formula & symmetry & case & functional & remark & result \\
\hline
Ag2HfF6 & P-62m & interstitial H, in the growth that favours it most & ML-r2SCAN with HSE06 band edges & further charges may be stable & ΔHf (EF = E_VBM + Eg/2) 1.61 eV \\
RbSr3NdZrO7 & Pm & Al on Zr's site, in the growth that favours it most & ML-r2SCAN with HSE06 band edges & further charges may be stable & ΔHf (EF = E_VBM + Eg/2) 0.79 eV \\
Ba2Sc2O5 & C2/m, no. 12 & Mg_Sc defect, at the chemical potential limit most favorable to the defect & ML-r2SCAN with HSE06 band edges & further charges may be stable & ΔHf (EF = E_VBM + Eg/2) -0.23 eV \\
ZnSc2O4 spinel & - & Ni_i defect, at the chemical potential limit most favorable to the defect & ML-r2SCAN with HSE06 band edges & further charges may be stable & ΔHf (EF = E_VBM + Eg/2) 1.88 eV \\
Al4P3As & P-43m, no. 215 & Au_P defect & an ML model of the study of a defect (r2SCAN+rVV10, against HSE06's band edges) & further charges may be stable & ΔEf of the defect at midgap under optimal growth conditions for its formation 2.36 eV \\
KYCdSeS2 & R3m & P on S's site & an ML model of the study of a defect (r2SCAN+rVV10, against HSE06's band edges, with one trapped carrier's self-interaction removed) & further charges may be stable & ΔEf of the defect at midgap under optimal growth conditions for its formation 0.91 eV \\
AgCuZnSnTe4 & I-4, no. 82 & Se_Sn defect, at the chemical potential limit most favorable to the defect & ML-r2SCAN+rVV10 with HSE06 band edges & further charges may be stable & ΔHf (EF = E_VBM + Eg/2) 1.68 eV \\
monoclinic strontium metaniobate & - & vanadium-on-Sr substitution, at the chemical potential limit most favorable to the defect & ML-r2SCAN with HSE06 band edges & further charges may be stable & ΔHf (EF = E_VBM + Eg/2) -0.30 eV \\
BaMgO2 & P3121 & Ba vacancy, in the growth that favours it most & ML-r2SCAN with HSE06 band edges & further charges may be stable & ΔHf (EF = E_VBM + Eg/2) 1.41 eV \\
Ba2HfO4 & I4/mmm, no. 139 & Sb_Hf defect, at the chemical potential limit most favorable to the defect & ML-r2SCAN with HSE06 band edges & further charges may be stable & ΔHf (EF = E_VBM + Eg/2) -0.29 eV \\
Mg2SiGeAs3P & P4mm, no. 99 & Vac_Mg defect, at the chemical potential limit most favorable to the defect & ML-r2SCAN with HSE06 band edges & further charges may be stable & ΔHf (EF = E_VBM + Eg/2) 1.95 eV \\